Estimates, from a fitted model

Columns: ML-estimated Vickers hardness [GPa]; ML-estimated Debye θ [kelvins]
Sr5Ge2P6, 4.37 310
Al17Rb2, 3.28 390
YbMnCrFePd, 3.45 260
Ho0.92Y0.08 [P6_3/mmc, #194], 0.55 190
Ca2Pt3Se2, 3.33 210
Li2CeSn2, 2.74 240
Pr2Ti0.05Sn1.95O7, 11.1 490
BaMg2F6, 3.01 410